# Neural-network predictions for materials that may not exist (not first-principles results)

We ran ML-r2SCAN+U on monoclinic LaMoO4 (C2/c, no. 15) and found that its G-modulus is 54 GPa. When trigonal EuZnClSi5As2 (P-3m1, no. 164) is calculated with ML-r²SCAN, the predicted energy band gap is 0.0 eV. We ran ML-r²SCAN on WC on top of InGaAs2 (001) and found that its specific interfacial energy is 2.5 J/m2. We ran ML-r2SCAN+rVV10 with HSE06 band edges on P63/mmc TaS2(0001) on P63/mmc LiNbO2(0001) (remark: this method failed a lab check) and found that its n-type Schottky barrier height is 2.2 eV. We ran ML-r2SCAN+rVV10 with HSE06 band edges on a Cd (0001)/Li2O (111) stack and found that its n-type Schottky barrier height is 4.7 eV. When RbErO2 (0001) (R-3m) on a SnF3 (110) (Fm-3m) substrate is calculated with ML-r2SCAN+rVV10 with HSE06 band edges (remark: 4f levels left out), the band offset VBM(film) − VBM(substrate) is 2.8 eV. When the interface of PbZrO3 with LaAlxY1−xO3 (x = 0.5) on CaTiO3(001) is calculated with an ML model of a dielectric-dependent hybrid + SOC (remark: this method failed a lab check), the band offset VBM(first layer) − VBM(second layer) is 1.1 eV. When tetragonal AcCu2 (I41/amd, no. 141) is calculated with ML-r²SCAN, the incompressibility is 63 GPa. We ran ML-r2SCAN+rVV10 on a Mo (110)/WSi2 (001) stack (remark: this method failed a lab check) and found that its W_sep is 4.7 J/m2. We ran ML-r²SCAN on Cu and Ru on each other's sites in CuRu2O6 (P42/mnm) (charge: 0) and found that its energy cost of swapping two nearby atoms is 0.7 eV. When a crystalline Hf3SnAu4 gate on Al2O3 is calculated with ML-r²SCAN (remark: a learned potential made the glass; this method failed a lab check), the effective work function is 4.1 eV. When orthorhombic Cs3Ge8Bi (Imm2, no. 44) is calculated with ML-HSE06, the high-frequency dielectric constant ε∞ is 7.5. We ran ML-PBEsol on a neutral missing O atom in cubic KAs7Sc4Nb4O24 (P-43m, no. 215) (O-rich) and found that its defect formation enthalpy ΔHf is 3.8 eV. We ran ML-r2SCAN+rVV10 on tetragonal NaLi2SF (I4/mcm, no. 140) (remark: without LO-TO splitting) and found that its highest optical phonon frequency at Γ is 514 cm^-1. When MoNi4 on top of GaP (110) is calculated with ML-r²SCAN, the specific interfacial energy is 0.4 J/m2. We ran ML-r2SCAN+D3 on a-As-S-Sb (43 at.% S and 5 at.% Sb, balance As) (remark: a learned potential made the glass) and found that its predicted Eg excluding tail states is 1.7 eV. We ran ML-r²SCAN on tetragonal ZrMgNi5 (P4/mmm, no. 123) and found that its formation energy from the elements is -0.2 eV/atom. When Zr in Ni at 650 K is calculated with ML-r²SCAN, the GB segregation free energy is -1.1 eV. When tetragonal Ti4WScBi2 (P4/mmm, no. 123) is calculated with ML-r²SCAN, the G-modulus is 47 GPa. We ran ML-r2SCAN+U on trigonal nickelous nitrate (Ni(NO3)2) (P3221, no. 154) and found that its formation energy from the elements is -0.5 eV/atom. We ran ML-r²SCAN on tetragonal ScIn2Ga (P4/mmm, no. 123) and found that its predicted energy band gap is 0.0 eV. We ran ML-r2SCAN+rVV10 on a-Te-Se-As-Ge (22 at.% Se, 16 at.% As and 5 at.% Ge, balance Te) (remark: a learned potential made the glass) and found that its energy of formation is 0.1 eV/atom. We ran ML-r²SCAN on orthorhombic Rb2BO2(OH) (Pnma, no. 62) and found that its effective mass of a hole (m*h) is 6 m_e. When amorphous Ge22Si9Ga4S61Se4 is calculated with ML-r2SCAN+D3 (remark: a learned potential made the glass), the ΔEf is -0.4 eV/atom. We ran ML-r²SCAN on CdSc2O4 (I-4) and found that its isotopically pure average lattice thermal conductivity at 300 K (r2SCAN, BTE) is 7 W m⁻¹ K⁻¹. When trigonal GdLu7Mg4Ir4O24 (P31m, no. 157) is calculated with ML-r2SCAN and HSE06, the high-frequency dielectric constant ε∞ is 4.8. We ran ML-PBEsol on the (101) facet of rhodarsenide (Rh2As) and found that its workfunction is 4.9 eV. When the (100) facet of orthorhombic PtSi4 (Ccce, no. 68) is calculated with ML-r²SCAN, the workfunction is 4.8 eV. We ran ML-r2SCAN with HSE06 band edges on Al on Ga's site in BiGa3O6 (C2/m) (in the growth that favours it most) (remark: further charges may be stable) and found that its formation energy for EF in the middle of the band gap is 0.0 eV. We ran ML-HSE06 on the (010) facet of monoclinic BaMnS2O7 (P21/c, no. 14) (from the bulk band edges) and found that its E_vac − E_VBM is 6.9 eV. When La2YMgCo (P4/mmm) is calculated with ML-r²SCAN, the formation energy from the elements is 0.0 eV/atom. When a-GeMgBaSiON (19.5 at.% Ge, 10.2 at.% Mg, 7.5 at.% Ba, 7.1 at.% Si, 25 at.% O and 30.6 at.% N) is calculated with ML-r2SCAN with HSE06's shift (remark: a learned potential made the glass; this method failed a lab check), the predicted Tauc bandgap Eg is 3.5 eV.